Estimates for ideal, clean interfaces

surrogate r2SCAN+rVV10 run on PdCoO2(01-12) [R-3m] on a ZnO(10-10) [P63mc] substrate (remark: this method failed a lab check: work of separation) finished: work per unit area to separate the interface into two free surfaces = 1.37 J/m2